# Approximate values from a learned model

[ML-r²SCAN shifted to the HSE06 gap] LaSc3O6 [P312]: absorption coefficient at 589 nm from direct transitions = 0 per μm